Estimated by a model fitted to DFT

Within estimated HSE06, C on the O sublattice with one F atom in place of a host O atom as its nearest neighbour in rutile GeO2 is found to have a binding energy of the complex formed via C_O(-2) + F_O(+1) → C_O–F_O(-1) of 1.41 eV. Te occupying one Ge site with the O_i defect as its nearest neighbour in germanium was studied in estimated HSE06, where its binding energy at E_F = the valence band's top equals 0.11 eV. Within ML-r2SCAN, migration of interstitial Te in C (space group Fd-3m) (diamond-cubic, charge 0) is found to have a migration barrier of 6.01 eV. Within ML-estimated HSE06, cadmium on the zirconium site next to nitrogen substituting for oxygen in baddeleyite (ZrO2) (remark: shallow levels aren't counted) is found to have a (+6/+5) level measured from the valence band maximum of 0.02 eV.